Output of a DFT surrogate for known or invented materials (not first-principles results)

At the ML-r2SCAN meta-GGA level, AgZn$_5$Mg$_3$Y$_2$Tb (space group P1) shows an elastic constant C$_{44}$ of 41.8 GPa.
According to ML-r2SCAN+rVV10, MoTc$_2$H$_3$I$_6$ (space group R3) has an energy of formation including the spin-orbit interaction of -0.22 eV per atom.
At the ML-r2SCAN meta-GGA level, CoSrOS (space group Cmcm) (T/K = 300) shows a percent of heat-carrying phonon scattering due to four-phonon processes of 10.0.
At the ML-r2SCAN meta-GGA level, Tm$_3$LaSrO$_7$ (space group Cmm2) shows a vibrational contribution to the free energy at 200 K of 36.4 meV per atom.
According to ML-r2SCAN+rVV10, Nb$_4$CuSe$_8$ (space group P6$_3$/mmc) has an interband part of Im ε(ω) at a photon energy of 3 eV of 11.8.
According to ML-r2SCAN+U+rVV10, TlRbK$_2$C$_2$Br$_8$ (space group P$\bar{1}$) has a predicted minimum direct band gap of 3.51 eV.
According to ML-r2SCAN meta-GGA, TiSeO$_4$ (space group I4$_1$md) (T/K = 300) has a median mean free path of heat carriers of 5.0 nm.
According to ML-r2SCAN meta-GGA, Ga$_2$Fe$_8$S (space group I4/mmm) has an atomic volume of 12.5 Å3/atom.
According to ML-r2SCAN meta-GGA, Ta$_{12}$H$_{22}$ZnN$_4$O$_{14}$ (space group P$\bar{1}$) has a r2SCAN band gap without spin-orbit coupling of 2.29 eV.
At the ML-r2SCAN meta-GGA level, the (11-20) surface of CdZnSeS (space group P3m1) (from the bulk band edges) shows an electron affinity of 4.48 eV.
At the ML-r2SCAN+U level, CrTi$_3$Sn$_2$As$_6$O$_{24}$ (space group R3) shows a m$_e$* (DOS) of 10.8 m_0.
At the ML-r2SCAN shifted to the HSE06 gap level, SnCaGe$_{12}$ (space group Fm$\bar{3}$m) shows an E$_{onset}$ (direct absorption, α = 1/μm) of 0.88 eV.
At the ML-r2SCAN+rVV10 level, V(110)/GaN(11$\bar{2}$0) (remark: this method failed a lab check) shows a θ$_c$ of 76 °.
At the ML-r2SCAN with HSE06's shift level, a-(In$_2$O$_3$)$_{0.46}$(SiO$_2$)$_{0.307}$(SnO$_2$)$_{0.234}$ (remark: a learned potential made the glass; this method failed a lab check) shows an index of refraction at 633 nm of 1.963.
At the ML-r2SCAN meta-GGA level, Bi$_6$CoBa (space group P4/mmm) shows a wavelength at the reflectance minimum of 524 nm.
According to ML-r2SCAN meta-GGA, ErY$_5$P$_6$ (space group C2/m) has a lightness (L*) of 66.1.
According to ML-r2SCAN meta-GGA, Nb$_{12}$VTe$_3$Ir$_6$Ru$_2$ (space group C2/m) has a reflectance at 633 nm of 57.9 %.
At the ML-r2SCAN meta-GGA level, SrCu2Ge2 (space group I4/mmm) shows an interband part of Im ε(ω) at a photon energy of 5 eV of 7.43.
According to ML-r2SCAN meta-GGA, Pb2F2Pd3 (space group R-3m) has a hyperbolic window width of 0.002 eV.
According to ML-DD-RSH-CAM, a sulfur monovacancy in Li$_3$Na$_3$B$_2$S$_6$ (space group R3) (remark: further charges may be stable) has a (+1/0) level's depth below the conduction band minimum of 2.47 eV.
According to ML-r2SCAN meta-GGA, SrSeO4 (space group I41/a) has a mean energy of the longitudinal polar phonons of 43.5 meV.
According to ML-r2SCAN meta-GGA, Al$_3$ScSr$_6$As$_8$ (space group Fdd2) has a B/G ratio of 1.64.
At the ML-r2SCAN meta-GGA level, MgNi$_8$Se$_2$ (space group Cm) shows a largest principal plasma frequency of 2.63 eV.
At the ML-r2SCAN meta-GGA level, Cu$_4$TiGe$_{12}$ (space group Im$\bar{3}$) shows a density of states at the Fermi level of 0.288 per eV per atom.